Surrogate-model predictions for real and hypothetical materials (not simulated directly)

compound  theory  remark  n-type Schottky barrier height [eV]
Nb2CS2/1L-WSSe (Se side down) junction  ML-r2SCAN+rVV10 with HSE06 band edges  this method failed a lab check  1.97
Ru(11-20)/1L-arsenene junction  ML-r2SCAN+rVV10 with HSE06 band edges  this method failed a lab check  1.05
monolayer ZrS2 on VN(100)  ML-r2SCAN+rVV10 with HSE06 band edges  this method failed a lab check  0.31
Fe(110)/1L-SnSe junction  ML-r2SCAN+rVV10 with HSE06 band edges  this method failed a lab check  0.76
monolayer MoSSe (Se side down) on TaC(100)  ML-r2SCAN+rVV10 with HSE06 band edges  this method failed a lab check  0.38
Bi(01-12)/1L-h-BN junction  ML-r2SCAN+rVV10 with HSE06 band edges  this method failed a lab check  2.90
monolayer Bi2Se3 on Ag(110)  ML-r2SCAN+rVV10 with HSE06 band edges  this method failed a lab check  -0.89
monolayer SnSe on graphite  ML-r2SCAN+rVV10 with HSE06 band edges  this method failed a lab check  1.34
monolayer ZrS3 on MoSi2(110)  ML-r2SCAN+rVV10 with HSE06 band edges  this method failed a lab check  0.10
CoSi2(110)/1L-α-In2Se3 (tetrahedral In down) junction  ML-r2SCAN+rVV10 with HSE06 band edges  this method failed a lab check  0.42
NbS2/1L-PdS2 junction  ML-r2SCAN+rVV10 with HSE06 band edges  this method failed a lab check  1.66
Pd(111)/1L-PtTe2 junction  ML-r2SCAN+rVV10 with HSE06 band edges  this method failed a lab check  1.03
VN(100)/1L-SnS junction  ML-r2SCAN+rVV10 with HSE06 band edges  this method failed a lab check  0.60
Ru(10-10)/1L-MoSSe (Se side down) junction  ML-r2SCAN+rVV10 with HSE06 band edges  this method failed a lab check  0.96
VSe2/1L-GaS junction  ML-r2SCAN+rVV10 with HSE06 band edges  this method failed a lab check  1.58
Ir(111)/1L-phosphorene junction  ML-r2SCAN+rVV10 with HSE06 band edges  this method failed a lab check  0.39